Estimates for ideal, clean interfaces

compound	theory	remark	work of separation [J m⁻²]
P42/mnm TiO2(100) covered by C2/c Pd5B2(100)	estimated r2SCAN+rVV10	this method failed a lab check: work of separation	1.08